Estimates, from a fitted model

For each compound: ML-estimated electron effective mass m_e* [m₀]; ML-estimated Debye temperature [kelvin]; ML-estimated volume per atom [Å³/atom]
In3As0.5GaN3.5 | 0.062 390 15.59
B2Se3 | 0.72 204 22.0
La1.94Y0.06S2Te | 0.73 230 28.3
Sr0.94Sn0.06Se | 0.421 254 30.2
SrYGaO4 | 0.477 474 13.77
NaCl0.95Br0.05 | 0.436 305 22.8
KCd0.1Hg0.9Sb | 0.061 150 33.4
tetragonal Zn(BiSe2)2 [I-4, no. 82] | 0.204 175 27.1